Estimates, from a fitted model

# ML-estimated high-frequency dielectric constant; ML-estimated thermal conductivity [W/(cm K)]
Rb3EuC6O15 2.5, 0.022
MnGaInS4 5.4, 0.027
NdIO 4.6, 0.029
Y2MnO4 3.7, 0.047
Mg0.96Zn0.04GeP2 8, 0.16
osmium tribromide [#204] 6.9, 0.027
CuInP0.25As0.75O5 3.4, 0.038
antimony pentafluoride 2.0, 0.026
KCl0.92Br0.08 2.2, 0.038
Cs9In8Al3P6As8 7.0, 0.010
Al2CuS4 6.7, 0.024
LaFe5P5O15 3.2, 0.032
OsH4 6.2, 0.09
Gd2ZnO4 [#139] 4.2, 0.032
Pb1.83Mg0.2Nb1.8O6.39 5.7, 0.011
CeCuO3 6.8, 0.040
Ge3As4 15, 0.051
Cu2ZnSnS0.79Se3.21 [#82] 9, 0.026
YGeO3 3.6, 0.08
SiZn2 [#225] 16, 0.12
Lu0.2Gd0.8TaO4 4.5, 0.030
Li2SO3 2.5, 0.025
Al2FeSe4 6.0, 0.029
LuB2IO4 3.5, 0.038